Q: What does ML-r2SCAN meta-GGA give for LiMg₂MnGa₃S₈ [I4̄2m]?
A: The hole mass is 4 m_e.

Task: estimate the ML-r2SCAN+rVV10 result for monolayer SnO/MoSi₂ (110).
Answer: unrelaxed work of separation 1.3 J/m²

Q: What does ML-r2SCAN with HSE06 band edges give for the Bᵢ defect in BaB₂C₂ [I4/mcm] (optimal growth conditions for forming the defect) (remark: further charges may be stable)?
A: The formation energy with Fermi level in mid gap is 2.4 eV.

Q: What does ML-r2SCAN meta-GGA give for PbGe₁₅O₃₂ [C2] (remark: without LO-TO splitting)?
A: The top optical phonon is 874 cm⁻¹.

Task: estimate the ML-r2SCAN+rVV10 result for amorphous Mo89H11 at 3.035 g/cm³ (remark: a learned potential made the glass).
Answer: formation energy 0.5 eV/atom

Q: What does ML-r2SCAN+rVV10 give for Al₁₅As₁₂Ta₃₉Zn₃₄ amorphous alloy (remark: a learned potential made the glass)?
A: The density is 10.5 g/cm³.

Q: What does ML-r2SCANh give for Ag3In2AlO6 [Cm]?
A: The static permittivity is 9.

Task: estimate the ML-r2SCAN meta-GGA result for Mg as a dilute alloying solute in A15 W.
Answer: heat of solution from its element 1.4 eV

Task: estimate the ML-r2SCAN meta-GGA result for a-HfSiO₄ covered by Ga₃Cr, with 7 O/nm² at the interface (remark: a learned potential made the glass).
Answer: unrelaxed work of separation 1.5 J/m²

Q: What does ML-r2SCAN+rVV10 with HSE06 band edges give for Pm-3m TaIr3(111) on R-3m TlSbTe2(10-14), fit 3 (remark: this method failed a lab check)?
A: The electron barrier is -0.1 eV.

Q: What does ML-r2SCAN meta-GGA give for a neutral O vacancy in Bi2(PtO3)3 [I213] (O-rich)?
A: The defect formation energy is 2.0 eV.

Q: What does ML-r2SCAN+rVV10 give for AgAlGeO₄ [I4̄] (temperature: 300)?
A: The mean lattice thermal conductivity with one isotope of each element at 300 K by the Boltzmann equation in r2SCAN is 3.1 W/(m K).

Task: estimate the ML-HSE06 + spin-orbit coupling result for the Ga₀.₉₃₇₅Al₀.₀₆₂₅As/AlP heterojunction (substrate: GaP(001)) (remark: this method failed a lab check).
Answer: hole barrier from the first layer into the second 1.3 eV

Q: What does ML-r2SCAN with HSE06 band edges give for the N_S defect in CaY₂S₄ [Pnma] (optimal growth conditions for forming the defect) (remark: further charges may be stable)?
A: The formation energy with Fermi level in mid gap is 1.7 eV.

Task: estimate the ML-r2SCAN meta-GGA result for amorphous In35As34Sb31 oxide (remark: a learned potential made the glass).
Answer: static dielectric constant 13

Task: estimate the ML-r2SCAN+rVV10 result for HfSe₂ (0001) on a tetragonal GeO₂ (100) substrate, fit 2 (remark: this method failed a lab check).
Answer: work of separation 0.3 J/m²